Machine-learning estimates, not calculations

At the ML-estimated r2SCAN+rVV10 level, a KF (100) (Fm-3m)/La3TaO7 (001) (Cmcm) junction shows an ideal work of separation (W_sep) of 0.84 J/m². According to ML-estimated r2SCAN+rVV10, P63/mcm Hf5Si3(10-10) on F-43m GaN(110) (remark: this method failed a lab check: work of separation) has an ideal work of separation (W_sep) of 3.61 J/m². According to ML-estimated r2SCAN+rVV10, a NbN (100) (Fm-3m)/BaSiF6 (11-20) (R-3m) junction (remark: this method failed a lab check: work of separation) has an ideal work of separation (W_sep) of 0.53 J/m². According to ML-estimated r2SCAN+rVV10, P63/mcm Hf5Si3(10-10) on I41/amd TiO2(112) (remark: this method failed a lab check: work of separation) has an ideal work of separation (W_sep) of 2.44 J/m². At the ML-estimated r2SCAN+rVV10 level, Pm-3m LiTl(100) on Fd-3m Si(100) (remark: this method failed a lab check: work of separation) shows an ideal work of separation (W_sep) of 1.51 J/m². At the ML-estimated r2SCAN+rVV10 level, P63/mmc Er(0001) on P-6m2 TaN(10-10) shows an ideal work of separation (W_sep) of 3.61 J/m². According to ML-estimated r2SCAN+rVV10, a LaRu2 (111) (Fd-3m)/Ca4As2O (001) (I4/mmm) junction (remark: this method failed a lab check: work of separation) has an ideal work of separation (W_sep) of 1.54 J/m². According to ML-estimated r2SCAN+rVV10, a SrPd5 (10-10) (P6/mmm)/BaMgF4 (010) (Cmc2_1) junction (remark: this method failed a lab check: work of separation) has an ideal work of separation (W_sep) of 0.57 J/m². According to ML-estimated r2SCAN+rVV10, a HfMo2 (110) (Fd-3m)/RbLaS2 (10-14) (R-3m) junction (remark: this method failed a lab check: work of separation) has an ideal work of separation (W_sep) of 1.6 J/m². According to ML-estimated r2SCAN+rVV10, a CuSe2 (010) (Pnnm)/WP2 (010) (Cmc2_1) junction has an ideal work of separation (W_sep) of 1.11 J/m². At the ML-estimated r2SCAN+rVV10 level, Cmcm ZrGe2(010) on Fm-3m Rh(111) shows an ideal work of separation (W_sep) of 4.1 J/m². At the ML-estimated r2SCAN+rVV10 level, Pnnm FeP2(101) on Cmc21 Gd3GaO6(110) shows an ideal work of separation (W_sep) of 1.21 J/m². According to ML-estimated r2SCAN+rVV10, a LaRu2 (111) (Fd-3m)/SrAl4O7 (100) (C2/c) junction (remark: this method failed a lab check: work of separation) has an ideal work of separation (W_sep) of 1.57 J/m². According to ML-estimated r2SCAN+rVV10, Pm-3n V3Sn(100) on P-3m1 La2O2Se(0001) (remark: this method failed a lab check: work of separation) has an ideal work of separation (W_sep) of 1.6 J/m². At the ML-estimated r2SCAN+rVV10 level, a TlCl (100) (Pm-3m)/Cu3TaSe4 (110) (P-43m) junction shows an ideal work of separation (W_sep) of 0.52 J/m². At the ML-estimated r2SCAN+rVV10 level, a Mo3B2 (201) (P4/mbm)/TiNiSn (100) (F-43m) junction (remark: this method failed a lab check: work of separation) shows an ideal work of separation (W_sep) of 3.57 J/m². At the ML-estimated r2SCAN+rVV10 level, Pbcn FeAl3Si2(110) on P63/mmc Co(10-10) shows an ideal work of separation (W_sep) of 3.7 J/m². According to ML-estimated r2SCAN+rVV10, Pt3Sn (111) on a cubic perovskite-structured SrVO3 (110) substrate (remark: this method has passed no lab check, and failed one on pairs that react) has a separation work of 0.9 J/m². At the ML-estimated r2SCAN+rVV10 level, a ZrNi3 (10-10) (P6_3/mmc)/Ru (10-10) (P6_3/mmc) junction shows an ideal work of separation (W_sep) of 5.8 J/m². At the ML-estimated r2SCAN+rVV10 level, a W2C (010) (Pbcn)/VRh3 (111) (Pm-3m) junction shows an ideal work of separation (W_sep) of 5.22 J/m². According to ML-estimated r2SCAN+rVV10, a ScPd3 (100) (Pm-3m)/Ca3WO6 (001) (P2_1/c) junction (remark: this method failed a lab check: work of separation) has an ideal work of separation (W_sep) of 2.15 J/m². According to ML-estimated r2SCAN+rVV10, a TaSi2 (10-10) (P6_422)/CrB (021) (Cmcm) junction has an ideal work of separation (W_sep) of 5.04 J/m². According to ML-estimated r2SCAN+rVV10, a ThRh3 (111) (Pm-3m)/FeNi3 (111) (Pm-3m) junction has an ideal work of separation (W_sep) of 3.77 J/m². According to ML-estimated r2SCAN+rVV10, a Ga2O3 (100) (C2/m)/MgGeAs2 (001) (I-42d) junction has an ideal work of separation (W_sep) of 0.57 J/m².